Estimated by a model fitted to DFT

At the ML-r2SCAN+rVV10 level, the ZrSi₂(001) (Cmcm)/Rh₂P(110) (Fm3̄m) interface shows a work of separation per unit area of 3.46 J/m².
At the ML-r2SCAN+rVV10 level, Fm-3m Pt(100) on P-3m1 TiSe2(0001) shows a work of separation per unit area of 1.54 J/m².
According to ML-r2SCAN+rVV10, P63/mmc Re(0001) on Pm-3m YAg(110) has a work of separation per unit area of 3.33 J/m².
At the ML-r2SCAN+rVV10 level, Fm-3m K2SnCl6(100) on F-43m InP(110) shows a work of separation per unit area of 0.27 J/m².
According to ML-r2SCAN+rVV10, the LiGa(110) (Fd3̄m)/Ni₃Si(110) (Pm3̄m) interface has a work of separation per unit area of 3.45 J/m².
At the ML-r2SCAN+rVV10 level, the ThRh₃(110) (Pm3̄m)/PaIr₃(110) (Pm3̄m) interface shows a work of separation per unit area of 5.88 J/m².
At the ML-r2SCAN+rVV10 level, R-3c PrAlO3(01-12) on Pnma BaI2(100) shows a work of separation per unit area of 0.86 J/m².
According to ML-r2SCAN+rVV10, the TaS₃(101̄) (P2₁/m)/NbAs(001) (I4₁md) interface has a work of separation per unit area of 2.17 J/m².
At the ML-r2SCAN+rVV10 level, the interface between CoAl(110) and HfC(001) (remark: this method has passed no lab check, and failed one on pairs that react) shows an interface separation energy of 2.67 J/m².
At the ML-r2SCAN+rVV10 level, the CaTiO₃(100) (Pnma)/Te₂SO₇(010) (Pmn2₁) interface shows a work of separation per unit area of 0.24 J/m².
At the ML-r2SCAN+rVV10 level, P-6m2 WC(10-10) on P4/mbm Hf3Si2(100) shows a work of separation per unit area of 4.33 J/m².
At the ML-r2SCAN+rVV10 level, Pm-3n V3Si(111) on P63/mmc V2AlC(0001) shows a work of separation per unit area of 4.63 J/m².
At the ML-r2SCAN+rVV10 level, the Na₂O(110) (Fm3̄m)/SrS(100) (Fm3̄m) interface shows a work of separation per unit area of 0.55 J/m².
According to ML-r2SCAN+rVV10, the Ag₂SO₄(001) (Fddd)/Ba₃V₂O₈(0001) (R3̄m) interface has a work of separation per unit area of 0.63 J/m².
At the ML-r2SCAN+rVV10 level, TiAl(101) on Nb-ended Nb2AlC(0001) (211 MAX structure) (remark: this method has passed no lab check, and failed one on pairs that react) shows an interface separation energy of 4.4 J/m².
At the ML-r2SCAN+rVV10 level, R-3m MoB2(10-11) on Fm-3m PbTe(100) (remark: this method failed a lab check: work of separation) shows a work of separation per unit area of 1.87 J/m².
At the ML-r2SCAN+rVV10 level, Li(110) on Ti-ended Ti3AlC2(0001) (312 MAX structure) (remark: this method has passed no lab check, and failed one on pairs that react) shows an interface separation energy of 1.93 J/m².
According to ML-r2SCAN+rVV10, the FeNi₃(110) (Pm3̄m)/LaYO₃(100) (Pnma) interface (remark: this method failed a lab check: work of separation) has a work of separation per unit area of 2.17 J/m².
According to ML-r2SCAN+rVV10, K(110) on LaInO3(010) (orthorhombic perovskite structure) (remark: this method failed a lab check: a work of adhesion's change between two substrates) has an interface separation energy of 2.21 J/m².
At the ML-r2SCAN+rVV10 level, the TaN(101̄0) (P6̄m2)/TaRuSb(100) (F4̄3m) interface (remark: this method failed a lab check: work of separation) shows a work of separation per unit area of 1.66 J/m².
At the ML-r2SCAN+rVV10 level, I4/mmm Tb2O2Te(101) on P-3m1 CaMg2As2(0001) shows a work of separation per unit area of 0.9 J/m².
At the ML-r2SCAN+rVV10 level, the LaRu₂(110) (Fd3̄m)/Bi₂In₄S₉(100) (P2₁/m) interface (remark: this method failed a lab check: work of separation) shows a work of separation per unit area of 1.65 J/m².
At the ML-r2SCAN+rVV10 level, the MoSi₂(001) (I4/mmm)/Co(100) (Fm3̄m) interface shows a work of separation per unit area of 4.07 J/m².
At the ML-r2SCAN+rVV10 level, the ZnPtF₆(011̄2) (R3̄)/Sr₃SiO₅(110) (P4/ncc) interface shows a work of separation per unit area of 1.31 J/m².
At the ML-r2SCAN+rVV10 level, the V(110) (Im3̄m)/Pt₃Si(111̄) (C2/m) interface shows a work of separation per unit area of 5.31 J/m².
At the ML-r2SCAN+rVV10 level, Pnma Ir3Si4(100) on I4/mmm RbAgO(110) (remark: this method failed a lab check: work of separation) shows a work of separation per unit area of 0.64 J/m².
At the ML-r2SCAN+rVV10 level, the LiPb(011̄2) (R3̄m)/Au(111) (Fm3̄m) interface shows a work of separation per unit area of 1.63 J/m².
At the ML-r2SCAN+rVV10 level, the MnSb(101̄0) (P6₃/mmc)/Si₃Ge(110) (P4̄m2) [diamond structure (100)] interface (remark: this method failed a lab check: work of separation) shows a work of separation per unit area of 1.73 J/m².
According to ML-r2SCAN+rVV10, the In(101) (I4/mmm)/Ti₃AlC(100) (Pm3̄m) interface has a work of separation per unit area of 2.21 J/m².
According to ML-r2SCAN+rVV10, the Pt₂Ge(112̄1) (P6̄2m)/Ti₃Ge(101) (I4̄) interface has a work of separation per unit area of 4.25 J/m².
At the ML-r2SCAN+rVV10 level, Fm-3m ZrN(100) on R-3m RbPrSe2(10-11) (remark: this method failed a lab check: work of separation) shows a work of separation per unit area of 0.48 J/m².
According to ML-r2SCAN+rVV10, the Ge(100) (Fd3̄m)/ScAlO₃(100) (Pnma) interface has a work of separation per unit area of 1.1 J/m².